# A fitted model's guesses for known or invented materials (not first-principles results)

Hf2ZrSc4Ga2 (space group P4/mmm) by ML-r2SCAN => first (lowest) plasmon energy 15 eV
Zn15Ga5PtRh15 (space group F-43m) by ML-r2SCAN => imaginary dielectric function ε2 (interband only) at 0.75 eV 32